formula & theory & remark & result \\
\hline
CaTiO$_{3}$(001) on top of CdTe(111)A, coincidence cell 3 & ML-r2SCAN+rVV10 with HSE06 band edges & - & valence band offset (CaTiO$_{3}$ relative to CdTe) -2.79 eV \\
P4/nmm SnO(001) on P-4m2 Si3Ge(210) [diamond structure (310)] & ML-r2SCAN+rVV10 with HSE06 band edges & - & valence band offset (SnO relative to Si$_{3}$Ge) 0.09 eV \\
K$_{3}$P(0001) on top of TlInS$_{2}$(0001) & ML-r2SCAN+rVV10 with HSE06 band edges & - & valence band offset (K$_{3}$P relative to TlInS$_{2}$) 0.42 eV \\
R-3m RbSmS2(10-14) on Fd-3m Ge(100), fit 2 & ML-r2SCAN+rVV10 with HSE06 band edges & 4f levels left out & valence band offset (RbSmS$_{2}$ relative to Ge) -2.32 eV \\